B3 Rh6 Ru1 Zn11 (P31m, no. 157) by ML-r2SCAN => mean interband ε″ (800–2500 nm) 34
Au1 B2 Nb2 (Cmmm, no. 65) by ML-r2SCAN => mean interband ε″ (800–2500 nm) 30
MgRh6B4 (P6/mmm) by ML-r2SCAN => mean interband ε″ (800–2500 nm) 26
Mg1 Zn5 (P6/mmm, no. 191) by ML-r2SCAN => mean interband ε″ (800–2500 nm) 43
Au3 Ba2 Cu1 Ga4 (P-4m2, no. 115) by ML-r2SCAN => mean interband ε″ (800–2500 nm) 37
Ir2RhP2 (C2/m) by ML-r2SCAN => mean interband ε″ (800–2500 nm) 24
Al3 Au1 Y9 Zn4 (P4/mmm, no. 123) by ML-r2SCAN => mean interband ε″ (800–2500 nm) 25
Au2 Ga1 P2 (C2/m, no. 12) by ML-r2SCAN => mean interband ε″ (800–2500 nm) 15
Cu1 La3 Sr1 (Cmmm, no. 65) by ML-r2SCAN => mean interband ε″ (800–2500 nm) 40
In5 Pd6 Ti1 (Cmmm, no. 65) by ML-r2SCAN => mean interband ε″ (800–2500 nm) 42
Bi6 Gd6 K2 S3 Tl4 (P-6m2, no. 187) by ML-r2SCAN+rVV10 => mean interband ε″ (800–2500 nm) 11
Zr4Ti5Al13Ga2Ir2 (P-4m2) by ML-r2SCAN => mean interband ε″ (800–2500 nm) 39
B6 Cr1 Mn1 V3 (P21/c, no. 14) by ML-r2SCAN => mean interband ε″ (800–2500 nm) 45
Ir4 Si4 Sr3 (I-43m, no. 217) by ML-r2SCAN => mean interband ε″ (800–2500 nm) 28
Ca3Zn2Ga9 (Immm) by ML-r2SCAN => mean interband ε″ (800–2500 nm) 44
MnCoGa2 (I4/mmm) by ML-r2SCAN => mean interband ε″ (800–2500 nm) 33